# Machine-learning estimates for real and hypothetical materials (not first-principles results)

Calculations on amorphous 45Al2O3·45SiO2·10.1Y2O3 with ML-r²SCAN (remark: a learned potential made the glass) yield a ΔE_form of -3.15 eV atom⁻¹.
Calculations on amorphous As22S78 with ML-r2SCAN+D3 (remark: a learned potential made the glass) yield a ΔE_form of 0.01 eV atom⁻¹.
With ML-r²SCAN, we obtain for amorphous Si97La3 oxide (remark: a learned potential made the glass) a ΔE_form of -2.95 eV atom⁻¹.
With ML-r2SCAN+D3, we obtain for amorphous Sb22Se78 (remark: a learned potential made the glass) a ΔE_form of -0.03 eV atom⁻¹.
With ML-r2SCAN+D3, we obtain for amorphous Ge26Sb29Si7Te23S15 (remark: a learned potential made the glass) a ΔE_form of -0.01 eV atom⁻¹.
With ML-r2SCAN+D3, we obtain for amorphous Si14Sb22Se64 (remark: a learned potential made the glass) a ΔE_form of -0.28 eV atom⁻¹.
With ML-r²SCAN, we obtain for amorphous 85.9SiO2·8.7La2O3·5.4MgO (remark: a learned potential made the glass) a ΔE_form of -3.05 eV atom⁻¹.
With ML-r²SCAN, we obtain for amorphous Mg0.55Si0.29La0.16O0.834N0.357 (remark: a learned potential made the glass) a ΔE_form of -2.44 eV atom⁻¹.
With ML-r²SCAN, we obtain for amorphous Al41Sr32Ge15Mg12 oxide (remark: a learned potential made the glass) a ΔE_form of -2.98 eV atom⁻¹.
Calculations on amorphous Ga9Sb6Te65Se20 with ML-r2SCAN+D3 (remark: a learned potential made the glass) yield a ΔE_form of -0.05 eV atom⁻¹.
With ML-r2SCAN+D3, we obtain for amorphous Ga21Si21As10Se35S13 (remark: a learned potential made the glass) a ΔE_form of -0.40 eV atom⁻¹.
With ML-r²SCAN, we obtain for amorphous Sc50Si45La5 oxide (remark: a learned potential made the glass) a ΔE_form of -3.32 eV atom⁻¹.